Surrogate-model predictions

wurtzite AlN [P63mc], Be on Al's site next to P on Al's site; ML-HSE06; E_B (neutral) 3.32 eV